# Machine-learning estimates for known or invented materials (not first-principles results)

compound  symmetry  system  method  remark  result
Sr2Lu2O2Se3  C2/m  (001) surface, from the bulk band edges  ML-HSE06  -  ionization energy 5.32 eV
interface of Si0.25Ge0.71875Sn0.03125 with Al0.75Ga0.25As, pseudomorphic on AlP(001)  -  -  ML-HSE06 + SOC  this method failed a lab check  electron barrier from the first layer into the second -0.07 eV
Cs2TiF6 (cesium hexafluorotitanate(IV))  P-3m1  -  ML-r2SCAN  -  electronic permittivity 2.34
amorphous Sb20Ga6Te74  -  -  ML-r2SCAN+D3  a learned potential made the glass  estimated gap without tail states 0.88 eV
Sr2Zn2As3  C2/m  Si incorporated on the As sublattice (Si_As), in the growth that favours it most  ML-r2SCAN with HSE06 band edges  further charges may be stable  formation energy with Fermi level in mid gap 1.72 eV
Ba5NaZrInF16  P3m1  -  ML-r2SCAN  -  electron effective mass 6.2 electron masses
SmPd5Si  P4/mmm  (103) surface plane  ML-r2SCAN  -  work function 4.20 eV
Tl3RhS6  R-3  -  ML-r2SCAN  -  static dielectric constant 25.2
Hf2ZrIn  I4/mmm  -  ML-r2SCAN  -  estimated band gap 0.00 eV
BeAl2GeN4  I-42m  temperature: 300  ML-r2SCAN+rVV10  -  mean lattice thermal conductivity with one isotope of each element at 300 K by the Boltzmann equation in r2SCAN 99 W/(m K)
interface of Al0.6875Ga0.3125As0.4375Sb0.5625 with In0.875Ga0.125As, pseudomorphic on AlAs0.375Sb0.625(001)  -  -  ML-HSE06 + SOC  this method failed a lab check  electron barrier from the first layer into the second -1.20 eV
CsVAg4F10  P42nm  -  ML-r2SCAN  -  shear modulus 8.9 GPa
MnAu8P2  C2/m  -  ML-r2SCAN  -  plasma frequency 3.97 eV
CaIrIn2  Cmcm  -  ML-r2SCAN  -  phonon-limited resistivity at 300 K 21.4 μΩ cm
P-62m Pd2Ge(10-10) on F-43m TbNiSb(110)  -  -  ML-r2SCAN+rVV10 with HSE06 band edges  this method failed a lab check; 4f levels left out  electron barrier 0.23 eV
V3Hf4NbN8  R-3m  -  ML-r2SCAN  -  plasma frequency 3.79 eV
InGa4P5  I-4  (120) surface  ML-r2SCAN  -  ionization energy 5.53 eV
Fm-3m Co2FeAl(111)/P6_3mc GaN(11-20)  -  -  ML-r2SCAN+rVV10 with HSE06 band edges  this method failed a lab check  electron barrier 1.12 eV
Ti in Cu at 700 K  -  -  ML-r2SCAN  -  free energy of segregation to grain boundaries -0.43 eV
Rh2AuGa2  P4/mbm  -  ML-r2SCAN+rVV10  -  shear modulus 55 GPa
Pnma CaZrO3(100) on F-43m Li2AgSb(110)  -  -  ML-r2SCAN+rVV10 with HSE06 band edges  -  valence offset (film less substrate) -4.64 eV
Mg3In2Al  Cmmm  -  ML-r2SCAN  -  bulk modulus 50.7 GPa
CrGeO3  P-31m  -  ML-r2SCAN  -  shear modulus 68 GPa
NaVO(PO4)  Aea2  -  ML-r2SCAN+U  -  estimated band gap 1.42 eV